Predictions of a model fitted to DFT for possibly hypothetical materials (not calculations)

Crystal	System	Functional	Result
fcc Co	dilute Li dopant	ML-r²SCAN	heat of solution from its element 0.81 eV
film of Pb(111) on BeO(11−20)	-	ML-r2SCAN+rVV10 with HSE06 band edges	electron barrier 4.61 eV